Cd(0001) on ZrO2-ended BaZrO3(001) (cubic perovskite structure) by ML-r²SCAN+rVV10 with HSE06 band edges -> Schottky barrier height for electrons 1.56 eV
Os (0001)/ReO3 (110) stack by ML-r²SCAN+rVV10 (remark: this method failed a lab check) -> work of interfacial separation per unit area 1.25 J/m2
non-crystalline As28Sb8Te64 by ML-r²SCAN with HSE06's shift (remark: a learned potential made the glass; this method failed a lab check) -> estimated Tauc-plot optical bandgap 0.63 eV
LaV3Co5SiGe2Pd (space group I4mm) by ML-r²SCAN -> G 75 GPa
Ra2NiTeO6 (space group P-1) by ML-HSE -> electronic part of the relative permittivity (εel) 3.99
Sc4SnO4 (space group I-4), temperature: 300 by ML-r²SCAN+rVV10 -> average lattice thermal conductivity κL at room temperature without isotope scattering (Boltzmann transport equation, r2SCAN) 5.4 W m-1 K-1
IrMg4Ag (space group P4/mmm) by ML-r²SCAN -> G 39.5 GPa
YCrZn (space group Cmcm), interstitial Cr (Cr_{i}) diffusion, path: the easiest by ML-r²SCAN on a learned potential's paths -> migration energy ΔEm 0.58 eV
Co (0001)/V2C (110) stack by ML-r²SCAN+rVV10 (remark: this method failed a lab check) -> work of interfacial separation per unit area 4.20 J/m2
non-crystalline Sb24As11Se65 by ML-r²SCAN+D3 (remark: a learned potential made the glass) -> ΔEf -0.10 eV/atom
crystalline Zr3AlC4 on top of a-HfO2, interfacial oxygen 7 nm⁻² by ML-r²SCAN (remark: a learned potential made the glass) -> unrelaxed interfacial separation energy per unit area 2.60 J/m2
Tl2TcI2Br4 (space group C2/m) by ML-r²SCAN+rVV10 -> estimated Eg 1.31 eV
Zr3Be2In3Ni2Au (space group R-3m) by ML-r²SCAN -> bare plasma frequency ωpl 2.57 eV
non-crystalline 44.7SnO2–43.6HfO2–11.7In2O3 (mol%) by ML-r²SCAN+rVV10 (remark: a learned potential made the glass) -> Young's modulus E 131 GPa
V (110)/Ti-terminated Ti5Si3 (10−11) stack by ML-r²SCAN+rVV10 (remark: this method failed a lab check) -> work of interfacial separation per unit area 4.19 J/m2
Ti4Co7Sn6 (space group P-1) by ML-r²SCAN -> ΔEf -0.17 eV/atom